Estimates for ideal, clean interfaces

We ran estimated r2SCAN+rVV10 on NbRuSb(110) [F-43m] with a LaTe(100) [Fm-3m] overlayer (remark: this method failed a lab check: work of separation) and found that its work of separation is 1.55 J m⁻².

We ran estimated r2SCAN+rVV10 on Pm-3m NbIr3(100) on P4/mmm SrNb4O6(001) and found that its work of separation is 1.9 J m⁻².

When SiC(111)A [F-43m] with a Ho(0001) [P63/mmc] overlayer is calculated with estimated r2SCAN+rVV10 (remark: this method failed a lab check: work of separation), the work of separation is 4.46 J m⁻².

When Ti3SiC2(0001) [P63/mmc] with a CoGe2(201) [Cmce] overlayer is calculated with estimated r2SCAN+rVV10, the work of separation is 4.5 J m⁻².

We ran estimated r2SCAN+rVV10 on Lu(0001) [P63/mmc] with a PdCoO2(01-12) [R-3m] overlayer and found that its work of separation is 4.34 J m⁻².

When MoS2(0001) [P63/mmc] with an YRh2(111) [Fd-3m] overlayer is calculated with estimated r2SCAN+rVV10 (remark: this method failed a lab check: work of separation), the work of separation is 1.88 J m⁻².

We ran estimated r2SCAN+rVV10 on MoP(10-11) [P-6m2] with a CoPt(100) [P4/mmm] overlayer and found that its work of separation is 3.9 J m⁻².

When P-3m1 Zr5Te6(10-10) on P-3m1 La2O3(0001) is calculated with estimated r2SCAN+rVV10 (remark: this method failed a lab check: work of separation), the work of separation is 1.15 J m⁻².

We ran estimated r2SCAN+rVV10 on ZnTe(110) [F-43m] with a Ta2Ni(110) [I4/mcm] overlayer (remark: this method failed a lab check: work of separation) and found that its work of separation is 2.2 J m⁻².

We ran estimated r2SCAN+rVV10 on Co(10-11) [P63/mmc] with a Zn(0001) [P63/mmc] overlayer and found that its work of separation is 3.45 J m⁻².

When CaI2(0001) [P-3m1] with a W(111) [Im-3m] overlayer is calculated with estimated r2SCAN+rVV10 (remark: this method failed a lab check: work of separation), the work of separation is 0.5 J m⁻².

When UO2F2(0001) [R-3m] with a LiCl(100) [Fm-3m] overlayer is calculated with estimated r2SCAN+rVV10, the work of separation is 0.25 J m⁻².

We ran estimated r2SCAN+rVV10 on GeSe(100) [Pnma] with a SnO2(101) [P42/mnm] overlayer and found that its work of separation is 0.65 J m⁻².

When SiC(111)B [F-43m] with a RbDyO2(0001) [R-3m] overlayer is calculated with estimated r2SCAN+rVV10, the work of separation is 0.68 J m⁻².

When ScSe(100) [Fm-3m] with a Pd3S(001) [Cmcm] overlayer is calculated with estimated r2SCAN+rVV10, the work of separation is 2.2 J m⁻².

When ZrTe3(001) [P21/m] with a MoSi2(001) [I4/mmm] overlayer is calculated with estimated r2SCAN+rVV10, the work of separation is 0.89 J m⁻².

When SrCuAs(0001) [P63/mmc] with a NbB2(0001) [P6/mmm] overlayer is calculated with estimated r2SCAN+rVV10 (remark: this method failed a lab check: work of separation), the work of separation is 1.4 J m⁻².

When Fm-3m ScB12(110) on Cmcm ScGe(001) is calculated with estimated r2SCAN+rVV10, the work of separation is 2.83 J m⁻².

When BaS(100) [Fm-3m] with a RbN3(001) [I4/mcm] overlayer is calculated with estimated r2SCAN+rVV10, the work of separation is 0.44 J m⁻².

We ran estimated r2SCAN+rVV10 on Pm-3m TiRe(100) on P63/mmc Hf(10-11) and found that its work of separation is 6.07 J m⁻².

We ran estimated r2SCAN+rVV10 on SrTe(100) [Fm-3m] with a NiTe2(0001) [P-3m1] overlayer (remark: this method failed a lab check: work of separation) and found that its work of separation is 0.43 J m⁻².

When SrMg2As2(10-11) [P-3m1] with a TiO(201) [C2/m] overlayer is calculated with estimated r2SCAN+rVV10 (remark: this method failed a lab check: work of separation), the work of separation is 1.43 J m⁻².

We ran estimated r2SCAN+rVV10 on R-3m PtCoO2(11-20) on Fm-3m ZrN(100) and found that its work of separation is 2.87 J m⁻².

When Fm-3m YSb(100) on P21/c Pd7Se2(001) is calculated with estimated r2SCAN+rVV10, the work of separation is 1.9 J m⁻².